Estimates for ideal, clean interfaces

Formula & Functional & Remark & Work of separation W_sep [J/m^2] \\
\hline
P-3m1 Ag2F(10-10) on R-3m Ba3Nb2O8(01-15) & surrogate r2SCAN+rVV10 & this method failed a lab check: work of separation & 1 \\
Pt(111) (Fm-3m) on top of CuAlTe₂(110) (I-42d) & surrogate r2SCAN+rVV10 & this method failed a lab check: work of separation & 2.2 \\
TaN(100) (Fm-3m) on top of NaTlO₂(10-14) (R-3m) & surrogate r2SCAN+rVV10 & this method failed a lab check: work of separation & 2.9 \\
TmMg(100) (Pm-3m) on top of AgGaSe₂(103) (I-42d) & surrogate r2SCAN+rVV10 & this method failed a lab check: work of separation & 2.8 \\
Ti₂GaC(0001) (P6₃/mmc) on top of NiSi(001) (Pnma) & surrogate r2SCAN+rVV10 & - & 4.2 \\
ScAlN₂(010) (Pmc2₁) [wurtzite (10-10)] on top of HfGeO₄(001) (I4₁/a) & surrogate r2SCAN+rVV10 & - & 1.8 \\
Ru(0001) on CoSi₂(111) & surrogate r2SCAN+rVV10 & this method has passed no lab check, and failed one on pairs that react & 4.6 \\
NbRu(111) (P4/mmm) on top of Ni₃Sn₄(20-1) (C2/m) & surrogate r2SCAN+rVV10 & - & 3.6 \\